Output of a DFT surrogate for materials that may not exist:

According to ML-DFT-r2SCAN, orthorhombic Zr2Zn2Sn in Cmmm, orthorhombic has a rigidity modulus of 63 GPa.
According to ML-DFT-r2SCAN, monoclinic CsSb2Cl7 in C2/c, monoclinic (remark: without LO-TO splitting) has a highest Γ-point phonon frequency of 322 1/cm.
At the ML-r²SCAN+rVV10 level, rhombohedral Ba2CaZn2Ga2 in R-3m, rhombohedral shows a rigidity modulus of 12.6 GPa.
At the ML-DFT-HSE06 level, amorphous Si82Sc18 oxynitride with 12% N (remark: a learned potential made the glass) shows an estimated band gap including tail states of 4.80 eV.
According to ML-DFT-HSE06, monoclinic Na3Cs3Lu4O9 in P2/m, monoclinic has a static dielectric constant ε_0 of 14.0.
According to ML-r²SCAN with HSE06 band edges, a Sn_{i} center in tetragonal MgSnAs2 in I-42d, tetragonal (growth conditions most conducive to defect formation) (remark: further charges may be stable) has a defect formation energy at mid-gap of 2.53 eV.
According to ML-r²SCAN with HSE06 band edges, Mg on In's site in InF3 in R-3c (remark: further charges may be stable) has an acceptor ionization energy (-/0) of 2.73 eV.
At the ML-r²SCAN, quasi-harmonic to first order level, hexagonal Ir2AlC in P63/mmc, hexagonal shows a mean linear thermal expansion coefficient at 300 K from r2SCAN of 7.5 ppm/K.
At the ML-r²SCAN+rVV10 level, tetragonal Cd7In8SnTe24 in I-4, tetragonal shows a rigidity modulus of 11.7 GPa.
At the ML-r²SCAN with HSE06 band edges level, Pd2Ge in contact with AlN(10-10) (remark: this method failed a lab check) shows a φ_Bn of 3.04 eV.
At the ML-DFT-r2SCAN level, a neutral Be vacancy in Be2SnSiP4 in I-4 (Be-rich) shows an E_f of 3.60 eV.
At the ML-r²SCAN with hybrid band edges level, an a-Hf0.9Sc0.1O1.19N0.51 gate dielectric on Ga2AsP (remark: a learned potential made the glass; this method failed a lab check) shows a conduction band discontinuity ΔE_c (positive if higher in Hf0.9Sc0.1O1.19N0.51) of 1.03 eV.